Al (space group P6_3/mmc), isolated Mo impurity; ML-r2SCAN; enthalpy of solution from the pure element -0.7 eV